Estimated by a model fitted to DFT

Within ML-predicted r2SCAN, B migration by the vacancy mechanism in ZrN [Fm-3m] (rock-salt, on Zr's site, paired with a vacancy of Zr) is found to have a migration barrier of 3.07 eV.
Diffusion of N-site Se via N vacancies in BN [F-43m, #216] (zinc-blende, q=+2) was studied in ML-predicted r2SCAN, where its migration barrier equals 7.11 eV.
C migration by the vacancy mechanism in HfSiO4 [I41/amd] (zircon-type, on O's site, paired with a vacancy of O, charge +2) was studied in estimated r2SCAN, where its migration barrier equals 2.22 eV.
Within surrogate r2SCAN, interstitial Br diffusion in GaSb [F-43m, #216] (zinc-blende, q=-1) is found to have a migration barrier of 0.91 eV.
Within ML-r2SCAN, Li migration by the vacancy mechanism in Al2O3 [R-3c] (corundum, on Al's site, paired with a vacancy of Al, charge -5) is found to have a migration barrier of 2.12 eV.
Interstitial Cr diffusion in AlN [P6_3mc, #186] (wurtzite, q=+2) was studied in ML-estimated r2SCAN, where its migration barrier equals 2.4 eV.
Within surrogate r2SCAN, vanadium migration by the interstitial mechanism in BAs [F-43m] (zinc-blende, charge -1) is found to have a migration barrier of 2.33 eV.
Within ML-HSE06, diffusion of Ga-site Ta via Ga vacancies in Ga2O3 [C2/m, #12] (β-phase, q=-1) is found to have a migration barrier of 2.79 eV.
Diffusion of O-site Te via O vacancies in O2Sn [P4_2/mnm, #136] (rutile, q=+2) was studied in estimated r2SCAN, where its migration barrier equals 2.68 eV.
Interstitial In diffusion in CdTe [F-43m, #216] (zinc-blende, q=+3) was studied in ML-predicted r2SCAN, where its migration barrier equals 0.98 eV.
Within estimated r2SCAN, interstitial Si diffusion in LiO3Ta [R3c, #161] (rhombohedral, q=+2) is found to have a migration barrier of 1.6 eV.
Fe migration by the interstitial mechanism in SnO [P4/nmm] (tetragonal, charge +3) was studied in estimated r2SCAN, where its migration barrier equals 0.79 eV.